Machine-learning estimates for known or invented materials (not first-principles results)

ML-r²SCAN run on amorphous Zr80P20 (remark: a learned potential made the glass; the modulus is about 15% above a fully relaxed glass's) finished: elastic modulus = 104 GPa